TlMgScCl6 [P-31c], Cl vacancy by ML-DFT-HSE06 (remark: further charges may be stable) → transition level below conduction band (+1/0) 1.31 eV
monoclinic erbium niobate, antisite niobium on the erbium sublattice by ML-DD-RSH-CAM (remark: further charges may be stable; 4f levels left out) → transition level below conduction band (+1/0) 1.57 eV
triclinic Ge5B11 [P1], substitutional antimony impurity at the germanium site by ML-DFT-HSE06 (remark: further charges may be stable) → transition level below conduction band (+1/0) 0.13 eV
orthorhombic Sr4RhTaO8 [Cmmm], substitutional tungsten impurity at the tantalum site by ML-DFT-HSE06 (remark: further charges may be stable) → transition level below conduction band (+1/0) 1.19 eV
HoTaO4 [I41/amd], Zr on Ho's site by ML-DFT-HSE06 (remark: further charges may be stable; 4f levels left out) → transition level below conduction band (+1/0) 0.93 eV
Ca2ZnTe3 [Cmc21], La on Ca's site by ML-DD-RSH-CAM (remark: further charges may be stable) → transition level below conduction band (+1/0) 0.58 eV
Hg2SiTe2Se2 [P21/m], Te on Se's site by ML-r2SCAN+rVV10 with HSE06 band edges (remark: further charges may be stable) → transition level below conduction band (+1/0) 1.08 eV
hexagonal GeC (germanium carbide) [P6_3mc], lithium interstitial defect by ML-r2SCAN with HSE06 band edges (remark: further charges may be stable) → transition level below conduction band (+1/0) 0.01 eV
monoclinic MgCrSi2O6 [C2/c], substitutional phosphorus impurity at the chromium site by ML-DD-RSH-CAM (remark: further charges may be stable) → transition level below conduction band (+1/0) 2.52 eV
triclinic Rb2Te (rubidium telluride) [P1], hydrogen interstitial defect by ML-DFT-HSE06 (remark: further charges may be stable) → transition level below conduction band (+1/0) 1.22 eV
cubic Lu2MgTe4 [Fd-3m], substitutional iodine impurity at the tellurium site by ML-DFT-HSE06 (remark: further charges may be stable) → transition level below conduction band (+1/0) 0.02 eV
monoclinic Ga3AsS3 [Pc], substitutional fluorine impurity at the sulfur site by ML-r2SCAN+rVV10 with HSE06 band edges (remark: further charges may be stable) → transition level below conduction band (+1/0) 0.66 eV